These calculated values have been blurred a little, so none is exact.

This section concerns a hexagonal manganese bismuth (10-10)/tetragonal AlInAs2(100) [zincblende (110)] stack (remark: this method failed a lab check: work of separation), whose work of separation W_sep in approximate r²SCAN+rVV10 is 1.6 J/m2.
Applied to a cubic lanthanum dihydride (111)/MoSi2-type TaNi2(110) stack, approximate r²SCAN+rVV10 gives the work of separation W_sep as 2.56 J/m2.
In approximate r²SCAN+rVV10, the work of separation W_sep associated with an α-Pt2Si(112)/cubic ScAuSn(110) stack (remark: this method failed a lab check: work of separation) is 2.3 J/m2.
With approximate r²SCAN+rVV10, the work of separation W_sep for a rhombohedral antimony(0001)/rhombohedral KHoS2(10-11) stack (remark: this method failed a lab check: work of separation) is about 0.30 J/m2.
For a cubic CoGa(110)/tetragonal magnesium fluoride (110) stack (remark: this method failed a lab check: work of separation), approximate r²SCAN+rVV10 gives the work of separation W_sep as 0.46 J/m2.
